Within ML-G0W0 with spin-orbit coupling, Sb4Se5S in Pmn2_1 is found to have an estimated band gap of 1.18 eV.

K0.5Ag0.5NbO3/SrHfO3 on KTaO3(001) was studied in an ML model of a dielectric-dependent hybrid + SOC (remark: this method failed a lab check), where its valence band discontinuity ΔEv (positive if higher in the first layer) equals 0.75 eV.